Neural-network predictions for real and hypothetical materials (not calculations).

crystal & space group & system & functional & result \\
\hline
sodium lithium mercury chloride (Na3Li3HgCl8) & R-3m, rhombohedral & - & ML-HSE06 hybrid DFT & predicted energy gap including spin-orbit interaction 3.94 eV \\
titanium molybdenum silicide (Ti2MoSi2) & P4/mbm, tetragonal & - & ML-r2SCAN meta-GGA & energy width ΔE of the hyperbolic window 0.000 eV \\
manganese thallium tin oxide (MnTl2Sn3O9) & P-1, triclinic & - & ML-HSE06 hybrid DFT & predicted smallest same-k valence-to-conduction gap with SOC 1.95 eV \\
IOY & P21/c, monoclinic & at 300 K & ML-r2SCAN meta-GGA & lattice thermal conductivity of a polycrystal with 100 nm grains 2.52 W/(m K) \\
P3121 Te(10-10) on P63/m Ba4Ta2O9(10-10), fit 2 & - & - & ML-r2SCAN+rVV10 with HSE06 band edges & conduction band step from Ba4Ta2O9 to Te -3.51 eV \\
H2Zn(CO3)2 & R-3, rhombohedral & at 300 K & ML-r2SCAN meta-GGA & 50% thermal conductivity accumulation frequency 64.3 cm⁻¹ \\
titanium ruthenium antimonide (Ti4Ru7Sb6) & Im-3m, cubic & - & ML-r2SCAN meta-GGA & spectral reflectance R(λ) at 450 nm 54.6 % \\
BiS3Sb & Pnma, orthorhombic & - & ML-r2SCAN+rVV10 & ZPE 29.9 meV atom⁻¹ \\